# Machine-learning estimates for known or invented materials

ML-r2SCAN+rVV10 gives Cs$_{3}$Ce$_{2}$BiS$_{6}$ (No. 12) an enthalpy of formation of -1.74 eV atom⁻¹.